These calculated values have been blurred a little, so none is exact

When the 1NN complex of O occupying one As site with O at a site normally held by As in zinc-blende AlAs is calculated with approximate HSE06, the pair binding energy (O_As(+1) + O_As(+1) → O_As–O_As(+2)) is 0.17 eV.
When a vanadium substitutional on Si in 3C-carborundum is calculated with approximate DFT-HSE06, the (+1/0) thermodynamic transition level above the valence band edge is 1.08 eV.
We ran approximate HSE06 on the nearest-neighbour configuration of Hf on the Al sublattice and one Ge atom in place of a host Al atom in corundum (Al2O3) and found that its depth of the +2/0 level below the CBM is 3.53 eV.
We ran approximate HSE06 on a single H interstitial as a nearest neighbour of an interstitial F atom in monoclinic HfO2 (space group P21/c) (remark: F_i–H_i can rearrange into a lower defect; the host may rearrange around F_i(0); F_i can rearrange into a lower defect) and found that its stabilization energy of the pair in F_i(0) + H_i(+1) → F_i–H_i(+1) is 0.22 eV.
When one Cl atom in place of a host O atom next to the Cl-on-O substitution in cuprite (Cu2O) is calculated with approximate HSE06, the (0/-1) level measured from the valence band maximum is 1.29 eV.
When a nearest-neighbor pair of a Si_Zr substitution and hafnium in place of one zirconium atom in baddeleyite (ZrO2) is calculated with approximate HSE06, the energy released by the reaction Hf_Zr(0) + Si_Zr(-1) → Hf_Zr–Si_Zr(-1) is 0.17 eV.
We ran approximate HSE06 on one Ca atom in place of a host Al atom directly beside the Be_Al substitutional defect in wurtzite AlN and found that its binding energy (positive if they attract) (Be_Al(-1) + Ca_Al(0) → Be_Al–Ca_Al(-1)) is 0.58 eV.
When Zn at a site normally held by Sn as a nearest neighbour of an interstitial H atom in rutile SnO2 is calculated with approximate HSE06, the neutral binding energy is 3.18 eV.
When a vacant Si site in the first coordination shell of the S_Si substitutional defect in diamond cubic Si (space group Fd-3m) is calculated with approximate HSE06, the association energy for S_Si(+1) + v_Si(0) → S_Si–v_Si(+1) is 2.68 eV.
We ran approximate HSE06 on the V_S-H_i pair in zinc-blende ZnS and found that its position of the +3/+1 level above the VBM is 0.67 eV.
When C on B's site in cubic BN is calculated with approximate HSE06, the distance of the +1/-1 level below the conduction band is 0.89 eV.
We ran approximate HSE06 on a single Se atom replacing As next to a single B atom replacing Ga in zinc-blende GaAs and found that its complex binding energy, B_Ga(0) + Se_As(+1) → B_Ga–Se_As(+1) is -0.47 eV.
When Hf at a site normally held by In and a vacancy left by a missing Ga atom side by side in InGaZnO4 (space group P2/m) (an ordered alloy) is calculated with approximate HSE06 (remark: Hf_In–v_Ga(+3) can rearrange into a lower defect; the host may rearrange around Hf_In–v_Ga(+3); Hf_In–v_Ga can rearrange into a lower defect; the host may rearrange around v_Ga(0); v_Ga can rearrange into a lower defect), the binding energy for Hf_In(+1) + v_Ga(0) + 2 h⁺ → Hf_In–v_Ga(+3) is 1.33 eV.
When the F_i defect directly beside As on the N sublattice in wurtzite GaN is calculated with approximate HSE06 (remark: As_N–F_i can rearrange into a lower defect; the host may rearrange around As_N–F_i(+3); F_i can rearrange into a lower defect), the pair binding energy (As_N(+1) + F_i(+1) + h⁺ → As_N–F_i(+3)) is 2.38 eV.
When one Zr atom in place of a host Sc atom paired with the N_O substitutional defect at nearest-neighbour distance in cubic Sc2O3 is calculated with approximate HSE06, the ε(+1/0) − E_V is 2.07 eV.
When K on Sn's site next to interstitial H in alpha-SnO (space group P4/nmm) is calculated with approximate HSE06, the binding energy (positive if they attract) (K_Sn(-1) + H_i(+1) → K_Sn–H_i(0)) is 0.81 eV.
When Ga on Ti's site next to interstitial H in rutile (TiO2) is calculated with approximate HSE06 (remark: sensitive to the host's soft mode), the binding energy of the neutral pair is 2.97 eV.
When the Al-on-C substitution in the first coordination shell of a single O atom replacing C in diamond is calculated with approximate HSE06, the -1/-2 thermodynamic level below the CBM is 0.55 eV.
We ran approximate HSE06 on the Si_Hf-Si_Hf complex in hafnon, HfSiO4 (remark: some electrons of Si_Hf–Si_Hf(-4) may be the host's own; Si_Hf–Si_Hf(-4) may not be converged) and found that its complex binding energy, Si_Hf(-2) + Si_Hf(-2) → Si_Hf–Si_Hf(-4) is 0.52 eV.
We ran approximate HSE06 on a nearest-neighbor pair of fluorine on the oxygen site and a F_O substitution in β-Ga2O3 (space group C2/m) (remark: at or just beyond a band edge in HSE06) and found that its (+2/0) level measured from the valence band maximum is 4.42 eV.
When the +1 state of interstitial Ag in WS2 (bulk 2H) is calculated with approximate r2SCAN, the activation energy for migration (within the (0 0 1) plane) is 0.52 eV.
When the Ga_Hf-Si_Hf complex in HfZrO4 (space group Pc) (an ordered alloy) is calculated with approximate HSE06 (remark: some electrons of Ga_Hf–Si_Hf(-3) may be the host's own; some electrons of Si_Hf(-2) may be the host's own), the charge-conserving binding energy for Ga_Hf(-1) + Si_Hf(-2) → Ga_Hf–Si_Hf(-3) is -0.09 eV.
When Cd on Ga's site next to a vacancy of Ga in zinc-blende GaP is calculated with approximate HSE06 (remark: Cd_Ga–v_Ga(0) can rearrange into a lower defect; the host may rearrange around Cd_Ga–v_Ga(0); Cd_Ga–v_Ga can rearrange into a lower defect), the 0/-2 charge-state transition energy above the VBM is 1.13 eV.
We ran approximate r2SCAN on substitutional Co on the Ti sublattice diffusing with a Ti vacancy in Ti (space group P63/mmc) (hcp) (remark: The search reached its limit of time before it had tried every likely hop, so a lower path is likelier than usual) and found that its energy barrier for diffusion (excluding formation) (in all three dimensions) is 0.83 eV.
We ran approximate HSE06 on the Ga-on-Si substitution paired with P on the Si sublattice at nearest-neighbour distance in zinc-blende SiGe (an ordered alloy) (remark: Ga_Si–P_Si(0) can rearrange into a lower defect; P_Si(+1) can rearrange into a lower defect) and found that its pair binding energy for a Fermi level at the valence band's top is 0.77 eV.
We ran approximate HSE06 on a complex of Na replacing a Ca atom and the Ca vacancy in CaF2 (space group Fm-3m) (remark: the host may rearrange around Na_Ca–v_Ca(0); the host may rearrange around v_Ca(0)) and found that its binding energy, neutral complex from neutral partners is 1.23 eV.
We ran approximate r2SCAN on Ca_B–V_B pair in charge state -4 in BAs (zinc-blende) (remark: The guest and the vacancy have formal charges of one sign, so they may repel, and be kept together only by the definition; The r2SCAN search in 216 sites also met a path whose top is at only about 3.2 eV) and found that its migration barrier (in all three dimensions) is 3.01 eV.
We ran approximate HSE06 on a C atom occupying a P site paired with an extra, interstitial H atom in zinc-blende InP and found that its binding energy (positive if they attract) (between neutral defects) is 2.59 eV.
We ran approximate HSE06 on a complex of a Ge_Y substitution and a vacancy on the Y site in cubic Y2O3 (space group Ia-3) (remark: the host may rearrange around Ge_Y–v_Y(+1)) and found that its energy gain upon Ge_Y(+1) + v_Y(0) → Ge_Y–v_Y(+1) is 1.27 eV.
When a nearest-neighbor pair of carbon on the oxygen site and arsenic replacing a silicon atom in quartz (SiO2) (space group P3221) is calculated with approximate HSE06 (remark: As_Si–C_O can rearrange into a lower defect), the binding energy (positive if they attract) (As_Si(0) + C_O(0) → As_Si–C_O(0)) is 3.42 eV.
When a vacant O site beside an O vacancy in hexagonal La2O3 (space group P-3m1) is calculated with approximate HSE06, the energy of the -1/-2 transition above the valence band top is 4.44 eV.
When a vacancy left by a missing N atom directly beside Al occupying one Si site in orthorhombic Si2N2O is calculated with approximate HSE06 (remark: Al_Si–v_N(+2) can rearrange into a lower defect; Al_Si–v_N can rearrange into a lower defect; v_N(+3) can rearrange into a lower defect; v_N can rearrange into a lower defect), the binding energy evaluated at the valence band's top is 2.15 eV.